A fitted model's guesses (not calculations)

Sn in W at 700 K / ML-DFT (r2SCAN) / Gibbs energy of GB segregation: -1.54 eV
YFe2O5 (space group Pbam) / ML-r²SCAN+U, with HSE06's ε∞ / ε(0): 17.3
glassy SiScLaON (26.7 at.% Si, 5.3 at.% Sc, 3.6 at.% La, 59.9 at.% O and 4.5 at.% N) / an ML model of a learned potential / dens.: 2.91 g/cm3
Ta10Zn6C (space group P-31m) / ML-DFT (r2SCAN) / modulus of elasticity in shear: 100 GPa